crystal & space group & case & functional & result \\
\hline
Ca6CrTeO12 & R-3 & calculated at 300 K & ML-r2SCAN & lattice thermal conductivity without isotope scattering 5.7 W m-1 K-1 \\
BaSe3S4 & P3 & temperature: 300 & ML-r2SCAN & Tr(κL)/3 of the isotopically pure material at 300 K (BTE, r2SCAN functional) 0.64 W m-1 K-1 \\
Ba2PdZrO6 & Fm-3m & temperature: 300 & ML-r2SCAN & Tr(κL)/3 of the isotopically pure material at 300 K (BTE, r2SCAN functional) 9.5 W m-1 K-1 \\
Li2Tl4Ag3P3S12 & I-4 & - & ML-r2SCAN+rVV10 & Tr(κL)/3 of the isotopically pure material at 300 K (BTE, r2SCAN functional) 0.300 W m-1 K-1 \\
CaMgB14 & Imma & calculated at 300 K & ML-r2SCAN & lattice thermal conductivity without isotope scattering 30.1 W m-1 K-1 \\
CeEr3S6 & P21/m & calculated at 300 K & ML-r2SCAN & lattice thermal conductivity without isotope scattering 3.3 W m-1 K-1 \\
Ba2(SeO3)2(SeO4) & P21/c & calculated at 300 K & ML-r2SCAN & lattice thermal conductivity without isotope scattering 0.69 W m-1 K-1 \\
Cd2RuCl6 & R-3 & at 300 K & ML-r2SCAN+rVV10 & lattice thermal conductivity without isotope scattering 2.05 W m-1 K-1 \\